# Predictions of a model fitted to DFT for possibly hypothetical materials (not first-principles results)

| Formula | Method | Remark | φ_Bn [eV] |
|---|---|---|---|
| monolayer MoSe2/Ta2Se | ML-r2SCAN+rVV10 with HSE06 band edges | this method failed a lab check | 0.3 |
| monolayer WS2 on VTe2 | ML-r2SCAN+rVV10 with HSE06 band edges | this method failed a lab check | 1.1 |
| monolayer α-In2Se3 (octahedral In down)/Ta2Se | ML-r2SCAN+rVV10 with HSE06 band edges | this method failed a lab check | -0.4 |
| monolayer PtTe2/Co (0001) | ML-r2SCAN+rVV10 with HSE06 band edges | this method failed a lab check | 0.9 |
| monolayer antimonene/AuAl2 (111) | ML-r2SCAN+rVV10 with HSE06 band edges | this method failed a lab check | 0.7 |
| monolayer TiS3 on Co(10-10) | ML-r2SCAN+rVV10 with HSE06 band edges | this method failed a lab check | 0.1 |
| monolayer InSe/Ru (10-11) | ML-r2SCAN+rVV10 with HSE06 band edges | this method failed a lab check | 1.0 |
| monolayer GeSe/CoSi2 (111) | ML-r2SCAN+rVV10 with HSE06 band edges | this method failed a lab check | 1.2 |
| monolayer MoSSe (Se side down)/Sn (101) | ML-r2SCAN+rVV10 with HSE06 band edges | this method failed a lab check | 0.9 |
| monolayer GaTe/Ag (111) | ML-r2SCAN+rVV10 with HSE06 band edges | this method failed a lab check | 0.4 |
| monolayer MoSi2N4 on Pt3Sn(111) | ML-r2SCAN+rVV10 with HSE06 band edges | this method failed a lab check | 0.9 |
| monolayer ZrS3/W (110) | ML-r2SCAN+rVV10 with HSE06 band edges | this method failed a lab check | 0.0 |